# Output of a DFT surrogate for real and hypothetical materials

With ML-r²SCAN, we obtain for Tl3Ta on amorphous HfO2 (remark: a learned potential made the glass) a work of separation W_sep without relaxation of 0.47 J/m².
With ML-r²SCAN+rVV10 with HSE06 band edges, we obtain for the hexagonal Ti(0001)/trigonal Si3N4(10-10) interface (remark: this method failed a lab check) an n-type Schottky barrier of 3.47 eV.
With an ML model of a dielectric-dependent hybrid + SOC, we obtain for β-Al0.75Ga1.25O3/β-Al1.5In0.25Ga0.25O3 on β-Al0.25Ga1.75O3(010) (remark: this method failed a lab check) a barrier height for electrons going from β-Al0.75Ga1.25O3 to β-Al1.5In0.25Ga0.25O3 of 0.18 eV.
Calculations on amorphous Sn–S (25 at.% Sn and 75 at.% S) with ML-r²SCAN+rVV10 (remark: a learned potential made the glass) yield a gravimetric density of 3.33 g cm⁻³.
Calculations on a native P interstitial (P_i) in AlInP2 (No. 122) with ML-r²SCAN with HSE06 band edges (remark: further charges may be stable) yield a trap level E_t − E_v (0/−1) of 1.40 eV.
With ML-HSE, we obtain for P4S14Sn3 (No. 2) an estimated band gap E_g of 2.04 eV.
Calculations on Mg and Te on each other's sites in MgS4Te (No. 38) (charge: 0) with ML-r²SCAN+rVV10 yield an E_f (close antisite pair) of 0.72 eV.
Calculations on Ag3Y4Zn (No. 123) with ML-r²SCAN yield a ħω_p of 4.27 eV.
Calculations on LaNb2Se3 (No. 164) with ML-r²SCAN+rVV10 yield an estimated band gap E_g of 0.00 eV.
With ML-r²SCAN+rVV10, we obtain for a hexagonal Zn(0001)/orthorhombic BeSiN2(100) stack (remark: this method failed a lab check) a work of separation W_sep of 1.42 J/m².
Calculations on Ga2Ge2LaNb5O19 (No. 2) with ML-r²SCAN yield an ε(0) of 33.0.
With ML-r²SCAN+rVV10, we obtain for H4LiN3S (No. 14) a hole effective mass of 4.2 m0.